Properties predicted by machine learning for real and hypothetical materials

formula & space group & theory & remark & predicted band gap [eV] \\
\hline
terbium orthoborate & R$\bar{3}$c & ML-GW (G0W0@r2SCAN) & 4f levels left out & 7.99 \\
BeGa$_2$GeN$_4$ & Pna2$_1$ & an ML model of an optimally tuned hybrid with spin-orbit coupling & - & 4.59 \\
Cl$_8$K$_3$MgNa$_3$ & R$\bar{3}$m & ML-hybrid DFT (HSE06) & - & 6.45 \\
ORb$_6$Se$_2$ & P$\bar{3}$m1 & ML-hybrid DFT (HSE06) & - & 2.31 \\
Ce$_2$CoMn$_3$Si$_{12}$ & Pmm2 & ML-hybrid DFT (HSE06) & - & 0.00 \\
Ag2ZnRhO4 & P2/c & ML-hybrid DFT (HSE06) & - & 0.49 \\
MoN$_2$OSr & P3$_1$ & ML-hybrid DFT (HSE06) & - & 1.98 \\
CsNaTe$_3$Zr & C2/c & ML-DD-RSH-CAM with spin-orbit coupling & - & 1.77 \\